Estimated by a model fitted to DFT

P-3m1 Ti2O(10-10) on P-3m1 SnS2(0001) by surrogate r2SCAN+rVV10 (remark: this method failed a lab check: work of separation) -> work of separation W_sep 4.4 J m-2
tetragonal strontium orthotitanate (001)/cubic rubidium auride (110) interface by surrogate r2SCAN+rVV10 -> work of separation W_sep 0.6 J m-2